Estimates for ideal, clean interfaces

We ran surrogate r²SCAN+rVV10 on SiO2 (101) (P41212)/λ-NdBO3 (100) and found that its ideal work of separation is 2.69 J/m².

We ran surrogate r²SCAN+rVV10 on Fd-3m YIr2(111) on I4/mmm TiAl3(001) and found that its ideal work of separation is 3.82 J/m².

We ran surrogate r²SCAN+rVV10 on rhombohedral Bi4Se3 (0001)/tetragonal TaO2 (100) and found that its ideal work of separation is 0.35 J/m².

When Fd-3m YRh2(100) on Cmc21 Ge2ON2(110) is calculated with surrogate r²SCAN+rVV10 (remark: this method failed a lab check: work of separation), the ideal work of separation is 3.81 J/m².

We ran surrogate r²SCAN+rVV10 on cubic PbTe (100)/hexagonal CdSe (11-20) and found that its ideal work of separation is 0.29 J/m².

When tetragonal Sr2Nb5O9 (001)/orthorhombic Cs2Se3 (010) is calculated with surrogate r²SCAN+rVV10 (remark: this method failed a lab check: work of separation), the ideal work of separation is 0.79 J/m².

When orthorhombic K2PtS2 (001)/orthorhombic CdP2 (010) is calculated with surrogate r²SCAN+rVV10, the ideal work of separation is 0.78 J/m².

We ran surrogate r²SCAN+rVV10 on Pt(111) on Ni2Si(210) (Co2Si structure) (remark: this method has passed no lab check, and failed one on pairs that react) and found that its ideal work of separation is 4.21 J/m².